Estimates, from a fitted model

ML-estimated band gap [eV]
Tm2Mo2O7 0.33
Hg3Te2F2 2.2
Al₃NaTe₅ 2.4
Ag₁.₀₂₂Tl₀.₂Ga₅.₁₈₇S₇.₅₉₁ 2.8
GeSe7As4 1.4
ZnSi₀.₈Ge₀.₂O₃ (R3̄, #148) 5.6
GdLiS₄Si 3.7
Rb₂S₉Si₃Ti (P3̄c1, #165) 2.0
Na₀.₄K₀.₆O₅.₆₇ 2.1
H₂MoO₆Si 3.7
AgAl₀.₀₈As₀.₉₂Se₂ 1.3
SnH₅CI₂.₇₁Br₀.₂₉N₂ (Amm2, #38) 1.6
AuCl₃Tl 2.0
Cu₂Nb₂O₁₀Te 2.6
BaHf0.8Fe0.2O3 3.0
La0.64Y0.36H3 (Fm-3m) 2.1